Surrogate-model predictions

formula	theory	remark	work of separation W_sep [J/m^2]
Sr3V2O8 (0001) covered by MoSe2 (0001)	estimated r2SCAN+rVV10	-	0.35
Fe2B (001) covered by Ru (10-10)	estimated r2SCAN+rVV10	-	5.07
Ni3Se2 (10-11) covered by Cu2SnTe3 (010)	estimated r2SCAN+rVV10	-	0.48
AlGaN2 (010) [wurtzite (10-10)] covered by Mo2C (010)	estimated r2SCAN+rVV10	this method failed a lab check: work of separation	3.22
Rh (100) covered by PtSb (10-10)	estimated r2SCAN+rVV10	-	2.85
Zn2SnO4 (100) [spinel (110)] covered by TaO2 (100)	estimated r2SCAN+rVV10	this method failed a lab check: work of separation	1.77
Pm-3m MgAu(110) on P42/mnm SnO2(101)	estimated r2SCAN+rVV10	this method failed a lab check: work of separation	2.4
I4/mmm Pt2Si(112) on Pnma SnS(100)	estimated r2SCAN+rVV10	this method failed a lab check: work of separation	1.15
TaIr3 (111) covered by CuSe2 (010)	estimated r2SCAN+rVV10	-	2.27
ScB2 (10−11)–Tl (0001) interface	estimated r2SCAN+rVV10	this method has passed no lab check, and failed one on pairs that react	1.45
TiO2 (101) [P4_2/mnm] covered by TaB2 (0001)	estimated r2SCAN+rVV10	this method failed a lab check: work of separation	3.18
Fd-3m ZrMo2(111) on P63/mmc Ti2GaC(0001)	estimated r2SCAN+rVV10	-	5.4